RT ML-estimated formation energy of Na2PdF6 (P-3m1): -2.30 eV/atom

RT ML-estimated melting point T_m of NCl3: 195 K